{"compound": "InGe3N3", "space_group": "R-3, rhombohedral", "method": "ML-r²SCAN", "shear modulus [GPa]": 47}
{"compound": "In6SbTe3Se2", "space_group": "C2/m, monoclinic", "method": "ML-r²SCAN", "shear modulus [GPa]": 24}